Surrogate-model predictions

Calculations on Pb(001) on a CaMoO4(001) (scheelite structure) substrate with ML-r2SCAN+rVV10 (remark: this method failed a lab check: a work of adhesion's change between two substrates) yield an interfacial work of separation of 0.4 J/m^2.